Surrogate-model predictions

We ran surrogate hybrid DFT (HSE06) on Sb on C's site next to a vacancy of C in 4H-SiC (P63mc) (remark: shallow levels aren't counted) and found that its (0/+) donor level above the valence band is 2.16 eV.
When Li on Ga's site next to P on Ga's site in β-Ga2O3 (C2/m) is calculated with surrogate hybrid DFT (HSE06) (remark: shallow levels aren't counted), the (0/+) donor level above the valence band is 1.04 eV.
When a defect pair of a P atom occupying a N lattice site and a Li atom occupying an Al lattice site (P_N–Li_Al) in wurtzite AlN (P6_3mc, hexagonal) is calculated with ML-predicted hybrid DFT (HSE06) (remark: shallow levels aren't counted), the (2-/-) double acceptor level above the valence band is 2.86 eV.
When a defect pair of Li in an interstitial position and a Te atom occupying an O lattice site (Li_i–Te_O) in wurtzite ZnO (P6_3mc, hexagonal) is calculated with estimated hybrid DFT (HSE06) (remark: shallow levels aren't counted), the (+/2+) double donor level above the valence band is 0.1 eV.